Estimated by a model fitted to DFT

hexagonal MoSe₂(0001) with a cubic YZn(110) overlayer / ML-predicted r2SCAN+rVV10 (remark: this method failed a lab check: work of separation) / ideal work of separation 1.1 J/m²
SnSe(100) [Pnma] with an orthorhombic ThS₂(001) overlayer / ML-predicted r2SCAN+rVV10 / ideal work of separation 0.54 J/m²
tetragonal ZrAl₃(001) with an orthorhombic BaPd(010) overlayer / ML-predicted r2SCAN+rVV10 / ideal work of separation 1.26 J/m²
Pb(111)/OsO₂(101) (rutile type) / ML-predicted r2SCAN+rVV10 (remark: this method has passed no lab check, and failed one on pairs that react) / ideal work of separation 1.11 J/m²
cubic Ca(111) with a D0a Cu₃Al(001) overlayer / ML-predicted r2SCAN+rVV10 / ideal work of separation 2.17 J/m²
C2/m NbSb2(20-1) on Pnma IrGe(001) / ML-predicted r2SCAN+rVV10 / ideal work of separation 1.79 J/m²
cubic GaN(111)A with a cubic V₃Si(111) overlayer / ML-predicted r2SCAN+rVV10 (remark: this method failed a lab check: work of separation) / ideal work of separation 4.5 J/m²
I4/mmm Pt2Si(112) on Fm-3m Rh(111) / ML-predicted r2SCAN+rVV10 / ideal work of separation 3.76 J/m²
hexagonal Zr(101̄0) with a trigonal PtSe₂(0001) overlayer / ML-predicted r2SCAN+rVV10 / ideal work of separation 2.44 J/m²
C2/m Sc2Si2O7(110) on Fd-3m Si(100) / ML-predicted r2SCAN+rVV10 / ideal work of separation 0.69 J/m²
rhombohedral HgIn(011̄2) with an orthorhombic Mo₂C(010) overlayer / ML-predicted r2SCAN+rVV10 / ideal work of separation 2.37 J/m²
cubic HoTl(110) with a cubic MgAg(100) overlayer / ML-predicted r2SCAN+rVV10 / ideal work of separation 1.86 J/m²
P21/c MoO2(100) on P6/mmm ZrB2(11-20) / ML-predicted r2SCAN+rVV10 / ideal work of separation 2.19 J/m²
Fm-3m Fe3Al(100) on P4/nmm PbBrF(001) / ML-predicted r2SCAN+rVV10 (remark: this method failed a lab check: work of separation) / ideal work of separation 0.83 J/m²
zircon-type TbPO₄(100) with a zircon TbVO₄(100) overlayer / ML-predicted r2SCAN+rVV10 / ideal work of separation 1.67 J/m²
Ni(001)/TaN-terminated Ta₂N(1̄21̄1) (ε-Fe2N type) / ML-predicted r2SCAN+rVV10 (remark: this method has passed no lab check, and failed one on pairs that react) / ideal work of separation 4.78 J/m²